Predictions of a model fitted to DFT for materials that may not exist (not simulated directly)

With ML-r2SCAN meta-GGA, we obtain for a CaMn gate on amorphous HfO₂ (remark: a learned potential made the glass) an unrelaxed work of separation of 2.76 J/m^2. Calculations on Cd3Bi on amorphous SiO2 with ML-r2SCAN meta-GGA (remark: a learned potential made the glass) yield an unrelaxed work of separation of 0.06 J/m^2. Calculations on an AuW gate on amorphous ZrO₂ with ML-r2SCAN meta-GGA (remark: a learned potential made the glass) yield an unrelaxed work of separation of 1.12 J/m^2. Calculations on a Hf₃Be gate on amorphous ZrO₂, with 7 interfacial O atoms per nm² with ML-r2SCAN meta-GGA (remark: a learned potential made the glass) yield an unrelaxed work of separation of 3.44 J/m^2. With ML-r2SCAN meta-GGA, we obtain for an Ag₃Ru gate on amorphous SiO₂ (remark: a learned potential made the glass) an unrelaxed work of separation of 0.17 J/m^2. With ML-r2SCAN meta-GGA, we obtain for a NiNb gate on amorphous ZrO₂ (remark: a learned potential made the glass) an unrelaxed work of separation of 2.99 J/m^2. With ML-r2SCAN meta-GGA, we obtain for a Be gate on amorphous SiO₂ (remark: a learned potential made the glass) an unrelaxed work of separation of 1.79 J/m^2. With ML-r2SCAN meta-GGA, we obtain for a largely disordered PdY gate on amorphous Al₂O₃, with 2 interfacial O atoms per nm² (remark: a learned potential made the glass) an unrelaxed work of separation of 3.63 J/m^2. Calculations on a Ta₃Ag gate on amorphous ZrO₂ with ML-r2SCAN meta-GGA (remark: a learned potential made the glass) yield an unrelaxed work of separation of 2.04 J/m^2. With ML-r2SCAN meta-GGA, we obtain for a crystalline WZr gate on amorphous ZrO₂ (remark: a learned potential made the glass) an unrelaxed work of separation of 4.07 J/m^2. Calculations on an AuMo gate on amorphous HfSiO₄ with ML-r2SCAN meta-GGA (remark: a learned potential made the glass) yield an unrelaxed work of separation of 0.51 J/m^2. With ML-r2SCAN meta-GGA, we obtain for an Al₃Y gate on amorphous Al₂O₃ (remark: a learned potential made the glass) an unrelaxed work of separation of 1.78 J/m^2. Calculations on Sc3Bi on amorphous Al2O3 with 2 O/nm² between them with ML-r2SCAN meta-GGA (remark: a learned potential made the glass) yield an unrelaxed work of separation of 3.06 J/m^2. Calculations on a Sn₃Au gate on amorphous SiO₂ with ML-r2SCAN meta-GGA (remark: a learned potential made the glass) yield an unrelaxed work of separation of 0.05 J/m^2. Calculations on a Pd₃Zr gate on amorphous HfO₂ with ML-r2SCAN meta-GGA (remark: a learned potential made the glass) yield an unrelaxed work of separation of 2.02 J/m^2. Calculations on a Tl₃W gate on amorphous HfSiO₄ with ML-r2SCAN meta-GGA (remark: a learned potential made the glass) yield an unrelaxed work of separation of 0.29 J/m^2.